Values estimated by a neural network for known or invented materials.

At the ML-r²SCAN+rVV10 level, monoclinic Te2O5(10-1) with a cubic TaN(100) overlayer (remark: this method failed a lab check) shows a work of separation of 3.4 J m-2.
At the ML-r²SCAN level, CoGeF3 (R3) (temperature: 300) shows a lattice contribution to the thermal conductivity at 300 K (directional average, single isotope per element, r2SCAN + BTE) of 1.7 W/m-K.
According to ML-r²SCAN+rVV10, a-Si-Al-O-N (cation ratio Si:Al = 82:18, N/(N+O) = 0.43) (remark: a learned potential made the glass) has an E-modulus of 156 GPa.
According to ML-r²SCAN+rVV10, monoclinic ordered Ga0.5Al1.5NAs (#5) has a predicted band gap of 1.4 eV.
At the ML-HSE06 level, C4H6N4O2 (Cmcm) shows an ε_inf of 2.7.
At the ML-r²SCAN level, amorphous Si72Y28 oxynitride with 9% N (remark: a learned potential made the glass) shows a predicted band gap (tail states included) of 4.1 eV.
According to ML-r²SCAN with HSE06 band edges, a ZrGe/N-terminated diamond(110) Schottky contact (remark: this method failed a lab check) has a ΦBn of 2.7 eV.
At the ML-r²SCAN level, tetragonal Ag1 La2 Ru2 Sb4 (#113) shows a predicted band gap of 0.0 eV.
At the ML-r²SCAN level, TiAsPSe6 (R3) shows a B0 of 14 GPa.
According to ML-r²SCAN, a-SiO2/a-HfO2 (oxide layer: 50% Ra + 50% Sc, 3.6×10¹⁴ cations/cm²) (remark: a learned potential made the glass; this method failed a lab check; the HfO2 is largely crystalline) has a threshold voltage shift ΔVth of -0.70 V.
According to ML-HSE06, triclinic Cs1 Nb3 O6 Ru1 (#1) has an ε_inf of 7.3.
At the ML-r²SCAN with HSE06 band edges level, a Mg5Ga2/4H-SiC(0001) Schottky contact (remark: this method failed a lab check) shows a ΦBn of 1.1 eV.